Predictions of a model fitted to DFT for known or invented materials (not calculations).

At the ML-r²SCAN level, Sc9Cu7Pd12Rh3 (Pm) shows an interband ε2 (1.5 eV) of 23.8.
According to ML-r²SCAN, LaRhIrGa2 (P4/nmm) has an interband ε2 (1.5 eV) of 24.5.
According to ML-r²SCAN, ScTi7Cr8B8 (R-3m) has an interband ε2 (1.5 eV) of 28.1.
At the ML-r²SCAN level, Ca6Nb5Fe (Cmmm) shows an interband ε2 (1.5 eV) of 23.5.
At the ML-r²SCAN level, Ti3VMo8 (Immm) shows an interband ε2 (1.5 eV) of 35.0.
According to ML-r²SCAN, HfCu2Au (Pmmn) has an interband ε2 (1.5 eV) of 18.9.
At the ML-r²SCAN level, Sc3Ga2Ag (P4/mmm) shows an interband ε2 (1.5 eV) of 30.9.
At the ML-r²SCAN level, La3In2Ca (P4/mmm) shows an interband ε2 (1.5 eV) of 27.4.